LaIr3Al3 in Pmmn by ML-r²SCAN -> plasma frequency 3.66 eV
Sc6Rh5Zn in Immm by ML-r²SCAN -> plasma frequency 3.95 eV
tetragonal Cu2Au5Zn in I4/mmm, no. 139 by ML-r²SCAN -> plasma frequency 7.67 eV
rhombohedral Mg3Hf2 in R-3m, no. 166 by ML-r²SCAN -> plasma frequency 3.90 eV
hexagonal Ca2SiBi2 in P63/mmc, no. 194 by ML-r2SCAN+rVV10 -> plasma frequency 2.47 eV
tetragonal V20Si3Sn9 in I4/mcm, no. 140 by ML-r²SCAN -> plasma frequency 1.27 eV
tetragonal Sr4Pt4Mg in P42/n, no. 86 by ML-r²SCAN -> plasma frequency 2.64 eV
monoclinic Sn4Pt2Sb5 in P2/m, no. 10 by ML-r2SCAN+rVV10 -> plasma frequency 4.26 eV
monoclinic Ca2V2Zn3Ga in Cm, no. 8 by ML-r²SCAN -> plasma frequency 2.17 eV
LaY3Ag2 in P4/mmm by ML-r²SCAN -> plasma frequency 3.40 eV
TiVOs6B16 in P-6m2 by ML-r²SCAN -> plasma frequency 4.07 eV
cubic FePdZn2 in Fm-3m, no. 225 by ML-r²SCAN -> plasma frequency 5.30 eV